Surrogate-model predictions

With ML-estimated HSE06, we obtain for a defect pair of Ba replacing Hf and a C interstitial in monoclinic hafnia an association energy (Ba<sub>Hf</sub>′′ + C<sub>i</sub><sup>•</sup> -> (Ba<sub>Hf</sub>-C<sub>i</sub>)′, > 0 is attractive) of 1.31 eV. With ML-estimated HSE06, we obtain for a defect pair of Cl replacing C and Pd replacing C in 4H-silicon carbide an association energy (Fermi energy at the conduction band edge, > 0 is attractive) of 0.78 eV.